# Estimates from a network trained on simulations for real and hypothetical materials (not simulated directly)

With ML-r2SCAN, we obtain for BaTa2O3(AsO4)2 [#167] an average phonon frequency ⟨ω⟩ of 383 cm^-1. With ML-r2SCAN, we obtain for intermetallic TiSn2 [#140] an average phonon frequency ⟨ω⟩ of 140 cm^-1. Calculations on Zn4Co6O12S [#217] with ML-r2SCAN yield an average phonon frequency ⟨ω⟩ of 368 cm^-1. With ML-r²SCAN+U, we obtain for Rb2NaCoF6 (rubidium sodium cobalt fluoride) [#225] an average phonon frequency ⟨ω⟩ of 230 cm^-1. Calculations on NiI2 (nickel iodide) [#166] with ML-r²SCAN+U+rVV10 yield an average phonon frequency ⟨ω⟩ of 110 cm^-1. Calculations on Mg49Ge17Bi6Sb4 [F-43m] with ML-r2SCAN yield an average phonon frequency ⟨ω⟩ of 173 cm^-1. Calculations on Ge3SrMg4F16 [#8] with ML-r2SCAN yield an average phonon frequency ⟨ω⟩ of 271 cm^-1. With ML-r2SCAN, we obtain for MnOs3B8 (manganese osmium boride) [#194] an average phonon frequency ⟨ω⟩ of 486 cm^-1. With ML-r2SCAN, we obtain for Ca3Al3Zn2Cd4O12F3 [#19] an average phonon frequency ⟨ω⟩ of 335 cm^-1. With ML-r2SCAN, we obtain for Ca3Rh2O9 (calcium rhodium oxide) [#167] an average phonon frequency ⟨ω⟩ of 344 cm^-1. With ML-r2SCAN, we obtain for Ca2GeO4 [#70] an average phonon frequency ⟨ω⟩ of 352 cm^-1. Calculations on Mg2GeS4 [#89] with ML-r2SCAN yield an average phonon frequency ⟨ω⟩ of 235 cm^-1. Calculations on Cr(H2AsO4)3 [#161] with ML-r2SCAN yield an average phonon frequency ⟨ω⟩ of 761 cm^-1. Calculations on intermetallic Ac2ZnZrAl6 [#149] with ML-r2SCAN yield an average phonon frequency ⟨ω⟩ of 186 cm^-1. Calculations on CrInBiMoO6 [#15] with ML-r2SCAN yield an average phonon frequency ⟨ω⟩ of 335 cm^-1. With ML-r2SCAN, we obtain for K2SnAs2S6 [#147] an average phonon frequency ⟨ω⟩ of 183 cm^-1. With ML-r2SCAN, we obtain for RbBe2GaSe4 (rubidium beryllium gallium selenide) [#121] an average phonon frequency ⟨ω⟩ of 211 cm^-1. Calculations on YPtSb (yttrium platinum antimonide) [#216] with ML-r2SCAN yield an average phonon frequency ⟨ω⟩ of 129 cm^-1. With ML-r2SCAN, we obtain for LiYRuH6 [F-43m] an average phonon frequency ⟨ω⟩ of 814 cm^-1. Calculations on Hf2TiNb20B2F4 [#225] with ML-r2SCAN yield an average phonon frequency ⟨ω⟩ of 208 cm^-1. With ML-r2SCAN, we obtain for KLuNiO3 (potassium lutetium nickel oxide) [#63] an average phonon frequency ⟨ω⟩ of 289 cm^-1. Calculations on BaPdF (barium palladium fluoride) [#166] with ML-r2SCAN yield an average phonon frequency ⟨ω⟩ of 133 cm^-1. With ML-r2SCAN, we obtain for BaMnO2 (barium manganese oxide) [#152] an average phonon frequency ⟨ω⟩ of 244 cm^-1. With ML-r²SCAN+rVV10, we obtain for BiCrBPTe6 [R-3] an average phonon frequency ⟨ω⟩ of 165 cm^-1.